Rough figures, taken from calculations and perturbed at random

| compound | space group | case | method | remark | result |
|---|---|---|---|---|---|
| θ-Al2O3 | - | Si occupying one Al site and a vacant O site side by side | approximate HSE06 | Si_Al–v_O(-4) can rearrange into a lower defect; some electrons of Si_Al–v_O(-4) may be the host's own; Si_Al–v_O(-4) may not be converged | binding energy when E_F lies at the conduction band's bottom 1.65 eV |
| diamond | - | Be substituting for C next to one C atom in an interstitial position | approximate HSE06 | Be_C–C_i(0) has rearranged away from the named sites | pair binding energy (Be_C(-1) + C_i(+1) → Be_C–C_i(0)) 5.81 eV |
| anatase (TiO2) | - | N on O's site next to Y on Ti's site | approximate HSE06 | N_O–Y_Ti(+6) may not be converged; the host may rearrange around N_O–Y_Ti(+6); the host may rearrange around N_O(+7); N_O(+7) may not be converged | binding energy (positive if they attract) (N_O(+7) + Y_Ti(-1) → N_O–Y_Ti(+6)) -0.1 eV |
| polar orthorhombic HfO2 | - | F on O's site next to La on Hf's site | approximate HSE06 | the host may rearrange around F_O–La_Hf(+2); the host may rearrange around La_Hf(+2) | binding energy (Fermi level at the host's own trapped hole's level) 0.21 eV |
| wurtzite GaN | - | Al on Ga's site next to Fe on Ga's site | approximate HSE06 | - | binding energy when E_F lies at the conduction band's bottom 0.24 eV |
| low quartz (SiO2) | - | complex of Zr in place of one Si atom and an O atom at an interstitial site | approximate HSE06 | - | energy lowering upon pairing, Zr_Si(0) + O_i(0) → Zr_Si–O_i(0) 0.67 eV |
| zinc-blende GaAs | - | Ga_As-S_As pair | approximate HSE06 | - | reaction energy gain for Ga_As(0) + S_As(+1) → Ga_As–S_As(+1) 0.25 eV |
| diamond cubic Si | Fd-3m | complex of Au replacing a Si atom and a Cr atom at an interstitial site | approximate HSE06 | - | pair binding energy at total charge 0 1.46 eV |